Rough figures, taken from calculations and perturbed at random.

Applied to Co_i migration in 4H-SiC (P63mc, no. 186, singly positive, unpaired electrons: 2), approximate r2SCAN meta-GGA gives the 3D migration energy E_m (upper bound) as about 2.18 eV.
Note that the approximate HSE06 hybrid DFT trap depth E_c − E_t (−/3−) for Ti on Hf's site next to interstitial N in monoclinic HfO2 (P21/c) (remark: Ti_Hf–N_i(-3) can rearrange into a lower defect; Ti_Hf–N_i can rearrange into a lower defect) is about 1.89 eV.
Applied to Y on Ca's site in CaF2 (Fm-3m) (remark: the host may rearrange around Y_Ca(-1)), approximate HSE06 hybrid DFT gives the metastable trap level E_t − E_v (0/−) as about 8.5 eV.
With the approximate HSE06 hybrid DFT functional, the trap depth E_c − E_t (−/2−) for a W-for-Hf substitution paired with a F-for-O substitution in HfZrO4 (Pc, no. 7, ordered arrangement of the alloy atoms) (remark: some electrons of F_O–W_Hf(-2) may be the host's own) works out to about 0.88 eV.
